These calculated values have been blurred a little, so none is exact.

Checked the approximate r2SCAN+rVV10 with HSE06 band edges conduction offset (film less substrate) for BaSnF6(01-12) [R-3] on top of CdS(110) [F-43m] and got 1.33 eV.
The approximate r2SCAN+rVV10 with HSE06 band edges conduction offset (film less substrate) for CdZnTe2(100) [P-4m2] [zincblende (110)] on top of BaPdS2(110) [Cmcm] is 0.74 eV.
What does approximate r2SCAN+rVV10 with HSE06 band edges give for the conduction offset (film less substrate) of BN(0001) [P63/mmc] on top of BaPdS2(010) [Cmcm]? 1.75 eV.
Turning to SrO2(001) [I4/mmm] on top of GaAs(100) [F-43m], the approximate r2SCAN+rVV10 with HSE06 band edges conduction offset (film less substrate) amounts to about 0.70 eV.
When FeP2(001) [Pnnm] on top of LaInO3(110) [Pnma] is treated with approximate r2SCAN+rVV10 with HSE06 band edges, the conduction offset (film less substrate) is about -0.58 eV.
For the conduction offset (film less substrate) for I41/a SrMoO4(001) on P-4m2 InGaP2(001) [zincblende (100)], the approximate r2SCAN+rVV10 with HSE06 band edges value is about -0.3 eV.
Estimated conduction offset (film less substrate) for BaZnO2(10-10) [P3121] on top of InGaO3(0001) [P63/mmc] (approximate r2SCAN+rVV10 with HSE06 band edges): 0.92 eV.
Applied to C2/m ZnV2O6(10-1) on P21/c La2SiO5(010), approximate r2SCAN+rVV10 with HSE06 band edges gives the conduction offset (film less substrate) as -3.89 eV.
Estimated conduction offset (film less substrate) for ZnSe(110) [F-43m] on top of GeO2(110) [P42/mnm] (approximate r2SCAN+rVV10 with HSE06 band edges): about 2.05 eV.
For Li3As(0001) [P63/mmc] on top of CdSe(0001)A [P63mc], approximate r2SCAN+rVV10 with HSE06 band edges gives the conduction offset (film less substrate) as 0.86 eV.
For reference, the approximate r2SCAN+rVV10 with HSE06 band edges conduction offset (film less substrate) for BaMg2Bi2(0001) [P-3m1] on top of ZrO2(001) [P42/nmc] is 0.02 eV.
